Properties predicted by machine learning for possibly hypothetical materials (not calculations)

Crystal	Space group	Case	Theory	Remark	Result
La<sub>2</sub>Ni<sub>4</sub>Ga<sub>3</sub>Ge	#157	-	ML-DFT (r2SCAN)	-	elastic constant C<sub>13</sub> 80 GPa
RbMoReO<sub>7</sub>	#9	-	ML-r2SCAN+U+rVV10	-	mass density 5.09 g/cc
SrCaOTe	#19	-	ML-DFT (r2SCAN)	-	Poisson's ratio σ 0.276
TiO<sub>2</sub>(100) [P4<sub>2</sub>/mnm]/orthorhombic AlInN<sub>2</sub>(110) [wurtzite (10-10)] interface, coincidence cell 2	-	-	ML-r2SCAN+rVV10	-	interface dipole 1.10 eV
CaGeIrO<sub>5</sub>	#15	-	ML-DFT (r2SCAN)	-	energy offset between the first and second valence bands 0.127 eV
Mn2InCr3Se8	R-3m	-	ML-DFT (r2SCAN)	-	energy separation to the next conduction band of the same spin 0.36 eV
NiSc2SbO6	P-1	-	ML-DFT (r2SCAN)	-	density of states effective mass for electrons 3.6 m0
Gd2IrO5	Pnma	at 300 K	ML-r2SCAN+U	-	median mean free path (MFP) of heat-conducting phonons 59 nm
BaMg<sub>2</sub>Sb<sub>2</sub>	#164	-	ML-r2SCAN+rVV10 shifted to the HSE06 gap	-	zero-frequency electronic refractive index 2.99
Li<sub>3</sub>Te<sub>4</sub>	#12	-	ML-r2SCAN+rVV10	-	mass density 4.79 g/cc
Ti<sub>7</sub>V<sub>7</sub>InCu	#99	-	ML-DFT (r2SCAN)	-	saturation magnetization 0.009 T
Sc2CrNi2W3	C2221	-	ML-DFT (r2SCAN)	probably metallic, and in good metals electrons carry most of the heat	κ<sub>min</sub> 0.93 W/(m K)